Machine-learning estimates for possibly hypothetical materials (not calculations)

1. bilayer of PbPS3: ML-r²SCAN+rVV10 (remark: this method failed a lab check) separation work 0.255 J/m²
2. bilayer CaCl2(H2O)2: ML-r²SCAN+rVV10 (remark: this method failed a lab check) separation work 0.410 J/m²
3. bilayer of SiAs: ML-r²SCAN+rVV10 (remark: this method failed a lab check) separation work 0.257 J/m²
4. bilayer of MgBi2S4: ML-r²SCAN+rVV10 (remark: this method failed a lab check) separation work 0.305 J/m²
5. bilayer WCo2S4: ML-r²SCAN+rVV10 (remark: this method failed a lab check) separation work 0.351 J/m²
6. bilayer of OsSeS: ML-r²SCAN+rVV10 (remark: this method failed a lab check) separation work 0.440 J/m²
7. bilayer of CuI: ML-r²SCAN+rVV10 (remark: this method failed a lab check) separation work 0.255 J/m²
8. bilayer of VAgP2Se6: ML-r²SCAN+rVV10 (remark: this method failed a lab check) separation work 0.263 J/m²
9. bilayer Nb2AgTe4: ML-r²SCAN+rVV10 (remark: this method failed a lab check) separation work 0.449 J/m²
10. bilayer Pd3Te2: ML-r²SCAN+rVV10 (remark: this method failed a lab check) separation work 0.670 J/m²
11. bilayer of ZnTeO3(H2O): ML-r²SCAN+rVV10 (remark: this method failed a lab check) separation work 0.382 J/m²
12. bilayer TaTcS4: ML-r²SCAN+rVV10 (remark: this method failed a lab check) separation work 0.352 J/m²
13. bilayer of AlTe: ML-r²SCAN+rVV10 (remark: this method failed a lab check) separation work 0.215 J/m²
14. bilayer IrI3: ML-r²SCAN+rVV10 (remark: this method failed a lab check) separation work 0.251 J/m²
15. bilayer of MoCdSO6: ML-r²SCAN+rVV10 (remark: this method failed a lab check) separation work 0.452 J/m²
16. bilayer of Ta2Te: ML-r²SCAN+rVV10 (remark: this method failed a lab check) separation work 0.524 J/m²